Neural-network predictions

At the ML-DFT-HSE06 level, monoclinic thorium titanium tin oxide Th₃Ti₁₀Sn₂O₃₀ in Pc shows an estimated band gap Eg of 4.4 eV.
According to ML-DD-r2SCANH, trigonal Mg₂TeO₄ in P3̄m1 has an estimated band gap Eg of 4.5 eV.